| formula | space group | case | functional | remark | result |
|---|---|---|---|---|---|
| cubic CrCo3 | Pm-3m | - | ML-r2SCAN | - | imaginary part of the interband dielectric function at 1 eV 42.0 |
| tetragonal Al3YCu2O8 | P42/mbc | - | ML-r2SCAN | - | separation between the lowest conduction band and the next one of the same spin 0.01 eV |
| Al14Ag3Ge4 | I4/mmm | - | ML-r2SCAN | - | imaginary part of the interband dielectric function at 1 eV 56 |
| ScAlAuIn | F-43m | - | ML-r2SCAN | - | volumetric mass density 8.29 g/cm^3 |
| P21/c Ba3P14(010) on top of P-4m2 InGaP2(100) [zincblende (110)] | - | - | ML-r2SCAN+rVV10 | - | shortest interfacial contact distance 2.45 Å |
| Zr3TiBi2 | Immm | - | ML-r2SCAN | - | ε_1 at 633 nm 3.3 |
| interface between Ni(111) and Al2SiO5(001) | - | - | ML-r2SCAN+rVV10 | this method failed a lab check | W_ad (capped at 2γ_metal) 1.14 J/m² |
| tetragonal Ni5GaP | P4/mmm | - | ML-r2SCAN | - | reflectance at 450 nm 54.4 % |
| rhombohedral CaTi(SO4)3 | R3c | - | ML-r2SCAN | - | electron effective mass along c 5.8 m₀ |
| triclinic C6H12N2O7P2 | P-1 | - | ML-r2SCAN | - | electron-polaron binding energy E_b 277 meV |
| tetragonal MgNi3Cr8O16 | P-4m2 | calculated at 300 K | ML-r2SCAN+U | - | κ_L at 100 nm grain size 11.2 W/m·K |
| monoclinic La11Co4Ge6 | C2/m | - | ML-r2SCAN | - | imaginary part of the interband dielectric function at 2 eV 19.3 |